A fitted model's guesses (not first-principles results).

With ML-r²SCAN, we obtain for BaNi₅Ga₃ (space group No. 67) a bulk modulus of 99 GPa.